Ti2Pd4Ge3 in C2/m / ML-r²SCAN / interband ε2 (0.75 eV) 41.7
Y2OAg3 in No. 25 / ML-r²SCAN / lowest plasmon 9.7 eV
TiSe2(0001) [P-3m1] on top of MgF2(101) [P42/mnm] / ML-r2SCAN+rVV10 / interface dipole -0.09 eV
HfNbC2 in No. 166 / ML-r2SCAN+rVV10 / states at Fermi level 0.287 per eV per atom
Sc15Ni in No. 221 / ML-r²SCAN / spin polarisation at Fermi level -1 %
Ca2HfSnO6 in No. 14, temperature: 300 K / ML-r²SCAN / tunnelling percent of conductivity 8.8
CaTiV2O8 in No. 119 / ML-r²SCAN / largest thickness coupling k2 0.16 %
Ba2ScMoO6 in No. 2 / ML-HSE06 / reflectance below the gap 0.149